Properties predicted by machine learning for materials that may not exist (not calculations).

ML-r²SCAN run on LaPdSbO₆ (P312) finished: mean sound speed = 3.37 km/s